Machine-learning estimates, not calculations

formula, method, work of separation W_sep [J/m²]
NbC(100)/TiW(111) [bcc (111)], ML-r2SCAN+rVV10, 3.78